At the ML-r2SCAN meta-GGA level, the (10-12) surface plane of Th<sub>5</sub>Hf<sub>3</sub>N (P6<sub>3</sub>/mcm) shows a WF of 3.22 eV.
According to ML-r2SCAN meta-GGA, the (101) surface plane of LaIn<sub>2</sub>Ge (P4mm) has a WF of 3.74 eV.
At the ML-r2SCAN meta-GGA level, the (100) surface plane of TiNi<sub>2</sub>SnRh<sub>4</sub> (P4/mmm) shows a WF of 4.58 eV.
At the ML-r2SCAN+rVV10 level, the (10-10) surface plane of Sc<sub>4</sub>SiN<sub>3</sub> (P6<sub>3</sub>/mmc) shows a WF of 2.83 eV.